Neural-network predictions for possibly hypothetical materials.

When amorphous Al63Y26Si11 oxide is calculated with ML-HSE06 (remark: a learned potential made the glass), the estimated gap with tail states is 5.37 eV.